{"compound": "Ba2Fe2O5", "space_group": "Ima2", "method": "ML-r2SCAN+U and HSE06", "vibrational part of the static dielectric constant": 16.2}
{"compound": "Sr2MoO5", "space_group": "C2", "method": "ML-r2SCAN", "vibrational part of the static dielectric constant": 5.9}
{"compound": "CuMg2F6", "space_group": "P42/mnm", "method": "ML-r2SCAN and HSE06", "vibrational part of the static dielectric constant": 3.54}
{"compound": "BaC12H12", "space_group": "P31c", "method": "ML-r2SCAN", "vibrational part of the static dielectric constant": 0.86}
{"compound": "CuInW2O8", "space_group": "C2/c", "method": "ML-r2SCAN", "vibrational part of the static dielectric constant": 10.5}
{"compound": "Sr4Zr3TiO12", "space_group": "P-1", "method": "ML-r2SCAN", "vibrational part of the static dielectric constant": 76}
{"compound": "NdSbO4", "space_group": "C2/c", "method": "ML-r2SCAN", "vibrational part of the static dielectric constant": 10.2}
{"compound": "CsRbSiS3", "space_group": "P4mm", "method": "ML-r2SCAN", "vibrational part of the static dielectric constant": 3.29}
{"compound": "Rb2Nb2Al3Ag6B3Se18", "space_group": "I-4", "method": "ML-r2SCAN", "vibrational part of the static dielectric constant": 2.63}
{"compound": "ZrMgCo(SiO4)2", "space_group": "P-1", "method": "ML-r2SCAN+U and HSE06", "vibrational part of the static dielectric constant": 7.3}
{"compound": "NiMg2F6", "space_group": "P42/mnm", "method": "ML-r2SCAN and HSE06", "vibrational part of the static dielectric constant": 2.91}
{"compound": "Cs2Ag2Sn2BrF15", "space_group": "Ccce", "method": "ML-r2SCAN", "vibrational part of the static dielectric constant": 4.20}
{"compound": "BaZnGaF7", "space_group": "P21/c", "method": "ML-r2SCAN", "vibrational part of the static dielectric constant": 7.1}
{"compound": "NaBiIn4O8", "space_group": "F-43m", "method": "ML-r2SCAN", "vibrational part of the static dielectric constant": 9.4}
{"compound": "TiTeSe2O8", "space_group": "C2/c", "method": "ML-r2SCAN+rVV10 and HSE06", "vibrational part of the static dielectric constant": 19.2}
{"compound": "Nd2Ag2O2SeS", "space_group": "P4mm", "method": "ML-r2SCAN", "vibrational part of the static dielectric constant": 15.5}
{"compound": "Pb2Co(OH)6", "space_group": "P21/c", "method": "ML-r2SCAN+U and HSE06", "vibrational part of the static dielectric constant": 13.2}
{"compound": "CuZn2F6", "space_group": "P42/mnm", "method": "ML-r2SCAN and HSE06", "vibrational part of the static dielectric constant": 4.8}
{"compound": "Fr6CsPb4Cl21", "space_group": "P-1", "method": "ML-r2SCAN+rVV10 and HSE06", "vibrational part of the static dielectric constant": 4.40}
{"compound": "Cu2N2O7", "space_group": "C2/c", "method": "ML-r2SCAN and HSE06", "vibrational part of the static dielectric constant": 2.54}
{"compound": "Cu2Mg(AsO4)2", "space_group": "P1", "method": "ML-r2SCAN and HSE06", "vibrational part of the static dielectric constant": 4.7}
{"compound": "CaSn3Te4", "space_group": "I-43m", "method": "ML-r2SCAN", "vibrational part of the static dielectric constant": 118}
{"compound": "ZnHfN2", "space_group": "Pna21", "method": "ML-r2SCAN", "vibrational part of the static dielectric constant": 6.6}
{"compound": "KCo2Se3", "space_group": "P21/m", "method": "ML-r2SCAN", "vibrational part of the static dielectric constant": 5.0}